# Learned estimates of DFT results for possibly hypothetical materials

[ML-r²SCAN] amorphous Zr48N39Nb13 (remark: a learned potential made the glass; the modulus is about 15% above a fully relaxed glass's): modulus of elasticity = 177 GPa